ML estimates for possibly hypothetical materials:

With ML-r²SCAN+rVV10 and r²SCAN, we obtain for BaY₂Te₄ in Pnma an electron polaron binding energy E_p of 24 meV.

With ML-r2SCAN, we obtain for AgInSi₃O₈ in P-1 an electron polaron binding energy E_p of 143 meV.

Calculations on AgSbTeO₆ in P3 with ML-r2SCAN yield an electron polaron binding energy E_p of 69 meV.

With ML-r2SCAN, we obtain for ordered CaHf₀.₂₅Zr₀.₂₅Ti₀.₅O₃ in P2₁ an electron polaron binding energy E_p of 271 meV.

With ML-r2SCAN, we obtain for NaCu2GeTe2S3 in Cc an electron polaron binding energy E_p of 21 meV.

Calculations on Sr2PrTaO6 in P21/c with ML-r2SCAN yield an electron polaron binding energy E_p of 190 meV.

Calculations on SnGeTe₃O in Cmc2₁ with ML-r²SCAN+rVV10 and r²SCAN yield an electron polaron binding energy E_p of 12 meV.

With ML-r2SCAN, we obtain for magnesium tetraborate (MgB₄O₇) in Pmn2₁ an electron polaron binding energy E_p of 249 meV.